ML estimates for possibly hypothetical materials.

At the ML-r2SCAN with HSE06 band edges level, Se on P's site in SrCaZnP2 in Cmc21 (in the growth that favours it most) (remark: further charges may be stable) shows a defect formation energy E^f for a mid-gap Fermi level of 0.75 eV.
At the ML-r2SCAN level, V_{O}^{0} in monoclinic Ag4TeO5 in #15 (O-rich) shows a formation energy of 1.43 eV.